# Machine-learning estimates for known or invented materials (not first-principles results)

ML-r2SCAN+D4 run on Rb2CuZn3F12(100) surface (P21/m) finished: work function = 6.95 eV
ML-r2SCAN meta-GGA run on Ti2NbFe9(10-10) surface (R-3m) finished: work function = 4.13 eV